Ca₄Co [I4₁/amd]
functional: ML-DFT (r2SCAN)
unscreened plasma frequency: 2.34 eV

VZnAsO₆ [Fddd]
functional: ML-r2SCANh
optical permittivity ε_opt: 4.34

hexagonal Cr₂AlC(0001) with an orthorhombic Ag₃Sn(001) overlayer
functional: ML-r2SCAN+rVV10
remark: this method failed a lab check
interface separation energy: 3.25 J m⁻²

CaMoAsP [R3m]
functional: ML-DFT (r2SCAN)
formation enthalpy: -0.81 eV per atom